Estimated by a model fitted to DFT

| compound | theory | remark | work of separation (WoS) [J m-2] |
|---|---|---|---|
| MgAu(111)/MgI2(0001) interface | estimated r2SCAN+rVV10 | this method failed a lab check: work of separation | 0.3 |
| Re(10-11)/SrCaSi(001) interface | estimated r2SCAN+rVV10 | this method failed a lab check: work of separation | 2.49 |
| Ir2P(100)/trigonal La2O3(0001) interface | estimated r2SCAN+rVV10 | this method failed a lab check: work of separation | 1.56 |
| YPo(100)/Nb4N5(100) interface | estimated r2SCAN+rVV10 | - | 2.28 |
| Au(111)/Li2ZrF6(10-11) interface | estimated r2SCAN+rVV10 | this method failed a lab check: work of separation | 0.26 |
| TaB2(10-11)/SrSe(100) interface | estimated r2SCAN+rVV10 | this method failed a lab check: work of separation | 1.1 |
| YP(100)/Cs2S3(010) interface | estimated r2SCAN+rVV10 | this method failed a lab check: work of separation | 0.41 |
| Mo2N(001)/CsAgO(110) interface | estimated r2SCAN+rVV10 | this method failed a lab check: work of separation | 1.08 |
| IrO2(101)/BaMoO4(101) interface | estimated r2SCAN+rVV10 | this method failed a lab check: work of separation | 1.12 |
| P6/mmm ZrB2(10-11) on Pm-3m TbZn(110) | estimated r2SCAN+rVV10 | - | 2.8 |
| TiCoSb(110)/Ag3PO4(110) interface | estimated r2SCAN+rVV10 | - | 2.11 |
| I4/mmm Pa(101) on Fm-3m Co(111) | estimated r2SCAN+rVV10 | - | 5.08 |
| I4/mcm Ta2Si(211) on R-3m NaHF2(11-20) | estimated r2SCAN+rVV10 | this method failed a lab check: work of separation | 0.78 |
| ScGe(111)/HfMo2(100) interface | estimated r2SCAN+rVV10 | - | 3.54 |
| Nb(110)/K(110) interface | estimated r2SCAN+rVV10 | - | 0.83 |
| Pd7Se2(001)/PdGa(100) interface | estimated r2SCAN+rVV10 | - | 2.6 |
| Ti2O3(11-20)/Y3Ge5(010) interface | estimated r2SCAN+rVV10 | - | 1.3 |
| Tc(10-10)/TaRuSb(110) interface | estimated r2SCAN+rVV10 | this method failed a lab check: work of separation | 3.7 |
| Ni3P(100)/LiC(101) interface | estimated r2SCAN+rVV10 | this method failed a lab check: work of separation | 1.15 |
| P-6m2 WC(11-20) on P4/mmm PdHg(110) | estimated r2SCAN+rVV10 | - | 2.64 |
| Ni2Ge(101)/MgPd(111) interface | estimated r2SCAN+rVV10 | - | 2.78 |
| Cmcm Sr3Sn2O7(100) on P4/nmm BiOI(001) | estimated r2SCAN+rVV10 | - | 0.36 |
| HfMo2(110)/Bi2Sn2O7(110) interface | estimated r2SCAN+rVV10 | this method failed a lab check: work of separation | 3.57 |
| Re(0001)/Nb2AlC(0001) interface | estimated r2SCAN+rVV10 | - | 5.51 |
| Li3N(10-10)/MgSc2S4(110) interface | estimated r2SCAN+rVV10 | - | 1.4 |
| RbLaO2(0001)/Rb2S3(110) interface | estimated r2SCAN+rVV10 | - | 0.29 |
| Ti5Te4(100)/NiSi(111) interface | estimated r2SCAN+rVV10 | - | 1.26 |
| P-6m2 ZrTe(10-11) on Cmmm CdUO4(010) | estimated r2SCAN+rVV10 | this method failed a lab check: work of separation | 2.44 |
| Ti5Al2C3(0001)/cubic ZnS(110) interface | estimated r2SCAN+rVV10 | this method failed a lab check: work of separation | 2.95 |
| Ni3Sn4(001)/Cr3C2(100) interface | estimated r2SCAN+rVV10 | - | 3.42 |
| TaGe2(0001)/rhombohedral Al2O3(0001) interface | estimated r2SCAN+rVV10 | this method failed a lab check: work of separation | 1.52 |
| SrCN2(01-12)/YTaO4(001) interface | estimated r2SCAN+rVV10 | - | 1.09 |